ML-r2SCAN gives Sr4Ca5 [P63/mmc] a lattice vibrational free energy at 600 K of -247 meV/atom.
ML-r2SCAN gives Ag2Sc2ZrS6 [P-31m] a lattice vibrational free energy at 600 K of -149 meV/atom.